Crystal, Theory, Remark, n-type SBH [eV]
Fd-3m LaRu2 (100)/F-43m LiAlSi (110) contact, ML-r2SCAN+rVV10 with HSE06 band edges, this method failed a lab check, 0.30
P6_3/mmc V2AlC (0001)/P-3m1 ThCu2P2 (0001) contact, ML-r2SCAN+rVV10 with HSE06 band edges, this method failed a lab check, -0.16
Im-3m Cr(110) on I-4 BPO4(100), ML-r2SCAN+rVV10 with HSE06 band edges, this method failed a lab check, 3.68
P63/mmc Zr(10-10) on I4/mmm Ca4As2O(001), ML-r2SCAN+rVV10 with HSE06 band edges, this method failed a lab check, 0.17
Cmcm Hf3AlN(001) on Pca21 HfO2(100), ML-r2SCAN+rVV10 with HSE06 band edges, this method failed a lab check, 1.38
P4/mmm TiAl(001) on P42/nmc Zn3P2(001), ML-r2SCAN+rVV10 with HSE06 band edges, this method failed a lab check, 0.75
Fm-3m NbC (100)/C2/m Lu2Si2O7 (110) contact, ML-r2SCAN+rVV10 with HSE06 band edges, this method failed a lab check, 2.07
"P-3m1 PtSe2 (0001)/Fm-3m ThO2 (111) contact, coincidence cell 2", ML-r2SCAN+rVV10 with HSE06 band edges, this method failed a lab check, 3.98
P6_3/mmc Ti (10-11)/Pnma LaYO3 (110) contact, ML-r2SCAN+rVV10 with HSE06 band edges, this method failed a lab check, 1.89
P6_3/mmc NiSb (0001)/C2/m Lu2Si2O7 (110) contact, ML-r2SCAN+rVV10 with HSE06 band edges, this method failed a lab check, 2.17
Pnma TiB (001)/P-3c1 Mg4Ta2O9 (0001) contact, ML-r2SCAN+rVV10 with HSE06 band edges, this method failed a lab check, 0.84
P4_2/mnm MoO2 (101)/P4/nmm NaMgAs (001) contact, ML-r2SCAN+rVV10 with HSE06 band edges, this method failed a lab check, 0.69
P4/mmm TaRu(110) on Fm-3m LiCl(100), ML-r2SCAN+rVV10 with HSE06 band edges, this method failed a lab check, 3.16
"Pm-3m SrHg (110)/R-3 CaSnF6 (01-12) contact, coincidence cell 2", ML-r2SCAN+rVV10 with HSE06 band edges, this method failed a lab check, 0.45
Fd-3m LiZn(111) on P-3m1 Mg3Nb6O11(11-20), ML-r2SCAN+rVV10 with HSE06 band edges, this method failed a lab check, 0.59
P6_3/mmc Nb2GaC (0001)/P4mm PbTiO3 (100) contact, ML-r2SCAN+rVV10 with HSE06 band edges, this method failed a lab check, 0.20
Im-3m W (100)/P6_3/mmc SrCuAs (10-10) contact, ML-r2SCAN+rVV10 with HSE06 band edges, this method failed a lab check, 0.59
P-6m2 NbN (10-11)/I-42m Ag2ZnSnS4 (103) contact, ML-r2SCAN+rVV10 with HSE06 band edges, this method failed a lab check, 0.38
Pm-3m LiTl(100) on P3121 BaZnO2(10-10), ML-r2SCAN+rVV10 with HSE06 band edges, this method failed a lab check, 0.73
P6_3/mmc PdTe (10-10)/Imma Ca3GeO (121) contact, ML-r2SCAN+rVV10 with HSE06 band edges, this method failed a lab check, 0.92
P4_2/mnm IrO2 (110)/P6_3mc BeO (11-20) contact, ML-r2SCAN+rVV10 with HSE06 band edges, this method failed a lab check, 5.58
Cmcm BaPd (010)/P2_1 HfZrO4 (10-2) [ferroelectric hafnia (210)] contact, ML-r2SCAN+rVV10 with HSE06 band edges, this method failed a lab check, 1.16
Cmcm NiB (010)/Pa-3 MgTe2 (110) contact, ML-r2SCAN+rVV10 with HSE06 band edges, this method failed a lab check, 0.94
P6/mmm YCu5(10-10) on I-42m Cu2CdSiTe4(001), ML-r2SCAN+rVV10 with HSE06 band edges, this method failed a lab check, 0.61